A fitted model's guesses for possibly hypothetical materials

Q: What does ML-r2SCAN give for ScZn4Hf [P4/mmm, No. 123]?
A: The formation energy is -0.26 eV per atom.

Task: estimate the ML-r2SCAN+rVV10 with HSE06 band edges result for a Bi(0001) coating on zircon-type ZrSiO4(100).
Answer: electron barrier 1.91 eV

Q: What does ML-HSE06 + spin-orbit coupling give for In0.3125Al0.6875P/MgS0.6875Se0.3125 on GaAs(001) (remark: this method failed a lab check)?
A: The electron barrier from the first layer into the second is 0.36 eV.

Q: What does ML-r2SCAN+rVV10 give for amorphous 33.8Ta2O5-46.2SrO-20Al2O3 (mol%) (remark: a learned potential made the glass)?
A: The density is 5.98 g/cm³.